Machine-learning estimates, not calculations

ML-predicted r2SCAN+rVV10 run on Fe3O4(110) (Fd-3m) on a PtAl(110) (P213) substrate finished: work of separation = 1.94 J/m²
ML-predicted r2SCAN+rVV10 run on MgB2(10-11) (P6/mmm) on an Y5Si3(0001) (P63/mcm) substrate finished: work of separation = 2.69 J/m²
ML-predicted r2SCAN+rVV10 run on Cmcm CrB(111) on I41md NbP(001) finished: work of separation = 4.67 J/m²
ML-predicted r2SCAN+rVV10 run on Ni2Ge(101) (Pnma) on a Sb2Te3(0001) (R-3m) substrate (remark: this method failed a lab check: work of separation) finished: work of separation = 1.16 J/m²
ML-predicted r2SCAN+rVV10 run on I4/mcm Nb5Si3(110) on Fm-3m MnS(100) (remark: this method failed a lab check: work of separation) finished: work of separation = 2.1 J/m²
ML-predicted r2SCAN+rVV10 run on YB2(11-20) (P6/mmm) on a SrO(100) (Fm-3m) substrate (remark: this method failed a lab check: work of separation) finished: work of separation = 1.11 J/m²
ML-predicted r2SCAN+rVV10 run on Rh(100) (Fm-3m) on a TbAsO4(110) (I41/amd) substrate (remark: this method failed a lab check: work of separation) finished: work of separation = 1.27 J/m²
ML-predicted r2SCAN+rVV10 run on Fm-3m Pt(111) on C2/m HgCdO2(11-1) (remark: this method failed a lab check: work of separation) finished: work of separation = 1.64 J/m²
ML-predicted r2SCAN+rVV10 run on Mo3Ga(100) (Pm-3n) on a RuAl(111) (Pm-3m) substrate finished: work of separation = 5.62 J/m²
ML-predicted r2SCAN+rVV10 run on Cu(111) (Fm-3m) on a CaZn2P2(0001) (P-3m1) substrate (remark: this method failed a lab check: work of separation) finished: work of separation = 1.71 J/m²
ML-predicted r2SCAN+rVV10 run on Os(0001)/N-terminated Ti3AlN(001) interface (remark: this method has passed no lab check, and failed one on pairs that react) finished: work of separation = 4.49 J/m²
ML-predicted r2SCAN+rVV10 run on In(101)/BeAl2O4(100) interface (remark: this method failed a lab check: a work of adhesion's change between two substrates) finished: work of separation = 1.12 J/m²
ML-predicted r2SCAN+rVV10 run on I4/mmm Y2BiO2(001) on I4/mmm La2BiO2(101) finished: work of separation = 1.99 J/m²
ML-predicted r2SCAN+rVV10 run on P-6m2 WC(11-20) on Pm-3m LaSn3(100) finished: work of separation = 2.97 J/m²
ML-predicted r2SCAN+rVV10 run on SrPd5(0001) (P6/mmm) on a Co(0001) (P63/mmc) substrate finished: work of separation = 3.3 J/m²
ML-predicted r2SCAN+rVV10 run on Ti(0001)/MgWO4(010) interface (remark: this method failed a lab check: a work of adhesion's change between two substrates) finished: work of separation = 3.25 J/m²